compound; symmetry; functional; result
Yb6C2OW3; C2/m; ML-r²SCAN; product of resistivity and electron mean free path along the most favourable axis 23.9 ×10⁻¹⁶ Ω m²
Ni3Mg(OH)6Cl2; Pnnm; ML-r²SCAN+U; maximum on-site magnetic moment 1.73 Bohr magnetons
Pd5Zn; Cm; ML-r²SCAN; width of the energy range where the principal components of Re ε differ in sign 0.000 eV
SrAg5In; I-4m2; ML-r²SCAN; reflectance (λ = 550 nm) 74.7 %